Surrogate-model predictions

3C-SiC in F-43m, B on C's site next to Sn on C's site by ML-HSE06 hybrid DFT (remark: shallow levels aren't counted) -> (0/−) thermodynamic transition level below the conduction band edge 0.7 eV
α-quartz SiO2, carbon–lithium complex (C_Si–Li_i) by ML-HSE06 hybrid DFT -> E_bind (energy cost of separating the pair) for n-type limit, E_F = E_c 2.07 eV
tetragonal SrTiO3 in I4/mcm, Li on Ti's site next to Y on Ti's site by estimated HSE06 hybrid DFT -> E_bind (energy cost of separating the pair) for Fermi level at the host's own trapped hole's level 0.37 eV
2H-MoS2 in P63/mmc, F on S's site next to Sn on Mo's site by ML-estimated HSE06 hybrid DFT -> E_bind (energy cost of separating the pair) for (F_S-Sn_Mo)^0 formed from F_S^+ + Sn_Mo^- 1.16 eV